Estimated by a model fitted to DFT

* 4H-SiC, Cl on Si's site next to interstitial O: ML-estimated HSE06 energy released by the reaction Cl_Si(+1) + O_i(0) → Cl_Si–O_i(+1) 2.92 eV
* diamond (C), Al occupying one C site and substitutional Au on the C site on neighbouring sites: ML-estimated HSE06 binding energy of the +2 complex 4.11 eV
* beta-Si3N4 [P63/m], Ta replacing a Si atom next to an extra, interstitial O atom: estimated HSE06 binding energy (positive if they attract) (Fermi level at the conduction band's bottom) -0.3 eV
* fluorite CaF2, O occupying one F site in the first coordination shell of Sn substituting for Ca: estimated HSE06 binding energy for O_F(0) + Sn_Ca(+2) → O_F–Sn_Ca(+2) 0.55 eV
* HfZrO4 [Pc], O interstitial beside Ba replacing a Hf atom, an ordered alloy: estimated HSE06 reaction energy gain for Ba_Hf(0) + O_i(+2) → Ba_Hf–O_i(+2) 1.37 eV
* quartz (SiO2) [P3221], interstitial Cu as a nearest neighbour of O occupying one Si site: ML-estimated HSE06 binding energy for O_Si(+1) + Cu_i(+1) → O_Si–Cu_i(+2) 0.47 eV
* wurtzite GaN [P63mc], Cl_i-F_i complex: ML-HSE06 neutral complex dissociation energy 3.02 eV
* hafnon, HfSiO4, extra H atom between lattice sites and a single Sc atom replacing Si on neighbouring sites: ML-estimated HSE06 binding energy (positive if they attract) (between neutral defects) 6.18 eV
* alpha-quartz GeO2 [P3121], Mg on Ge's site next to S on O's site: ML-HSE06 binding energy (positive if they attract) (Mg_Ge(-1) + S_O(0) → Mg_Ge–S_O(-1)) 1.46 eV
* wurtzite ZnO, Sb on the Zn sublattice and Mo occupying one Zn site on neighbouring sites: surrogate HSE06 fixed-charge binding energy for Mo_Zn(+1) + Sb_Zn(+1) + e⁻ → Mo_Zn–Sb_Zn(+1) 0.14 eV
* ferroelectric orthorhombic HfO2, Al on the Hf sublattice paired with substitutional Ca on the Hf site at nearest-neighbour distance: surrogate HSE06 stabilization energy of the pair in Al_Hf(+1) + Ca_Hf(0) → Al_Hf–Ca_Hf(+1) 1.44 eV
* α-Al2O3 [R-3c], extra, interstitial F atom beside C substituting for Al: estimated HSE06 pair binding energy (C_Al(+1) + F_i(-1) → C_Al–F_i(0)) 1.89 eV
* diamond cubic Si [Fd-3m], defect pair of vanadium at an interstitial site and antimony on a lattice site: ML-predicted HSE06 pair binding energy (positive means attraction) for Sb_Si^{+1} + vanadium_i^{+1} -> (Sb_Si-vanadium_i)^{+2} -0.2 eV
* monoclinic ZrO2, 1NN complex of a vacancy left by a missing O atom with the Cu interstitial: estimated HSE06 binding energy of the +4 complex -0.46 eV
* bixbyite In2O3, Fe_i interstitial beside sulfur at an oxygen site: ML-HSE06 stabilization energy of the pair in S_O(+2) + Fe_i(+3) → S_O–Fe_i(+5) -1.41 eV
* anatase TiO2, As on Ti's site next to Y on Ti's site: ML-HSE06 binding energy for all-neutral constituents 2.82 eV
* 2H-WSe2, F_Se-V_W complex: ML-HSE06 fixed-charge binding energy (q = -1) 2.29 eV
* sinoite (Si2N2O), Y in place of one Si atom next to interstitial Ni: estimated HSE06 stabilization energy of the pair in Y_Si(-1) + Ni_i(-2) → Y_Si–Ni_i(-3) -0.42 eV
* Cu2O [Pn-3m], In atom occupying a Cu site paired with an extra, interstitial H atom: surrogate HSE06 complex binding energy with E_F at the conduction band's bottom -0.06 eV
* wurtzite AlN [P63mc], interstitial H beside Ga at an Al site: ML-predicted HSE06 neutral-state association energy -0.02 eV
* zinc-blende ZnSe, V_Se vacancy paired with a Ni atom at an interstitial site: ML-HSE06 charge-neutral pair binding energy 0.79 eV
* B1 MgO, substitutional titanium on the magnesium sublattice next to an extra, interstitial chlorine atom: ML-HSE06 energy gain upon Ti_Mg(+1) + Cl_i(0) → Ti_Mg–Cl_i(+1) 0.87 eV
* InGaZnO4 [P2/m], Cd-on-Ga substitution as a nearest neighbour of a single La atom replacing Zn, an ordered alloy: ML-HSE06 neutral binding energy 2.77 eV
* zinc-blende GaAs, 1NN complex of the Sr-on-Ga substitution with Si on the As sublattice: ML-predicted HSE06 binding energy (positive if they attract) (Si_As(-1) + Sr_Ga(+1) + h⁺ → Si_As–Sr_Ga(+1)) 0.72 eV
* β-Ga2O3 [C2/m], single Mo atom replacing Ga and N occupying one O site on neighbouring sites: ML-estimated HSE06 binding energy when E_F lies at the host's own trapped hole's level -3.26 eV
* rutile SnO2, complex of a Ca atom occupying a Sn site and a Sr_Sn substitution: surrogate HSE06 binding energy with the Fermi level at the conduction band's bottom -1.56 eV
* diamond-cubic Ge [Fd-3m], Na interstitial and I on the Ge sublattice side by side: surrogate HSE06 pair binding energy (I_Ge(+1) + Na_i(+1) + 2 e⁻ → I_Ge–Na_i(0)) 0.52 eV